Rough figures, taken from calculations and perturbed at random

α-Al2O3, gallium replacing an aluminum atom paired with a V_Al vacancy by approximate HSE06 (remark: Ga_Al–v_Al(+3) can rearrange into a lower defect; Ga_Al–v_Al(+2) can rearrange into a lower defect; Ga_Al–v_Al can rearrange into a lower defect) -> +3/+2 transition level relative to the CBM (downward) 7.66 eV
hexagonal GaN, nearest-neighbour configuration of Al at a site normally held by Ga and Mn on the Ga sublattice by approximate HSE06 -> complex binding energy for total charge 0 0 eV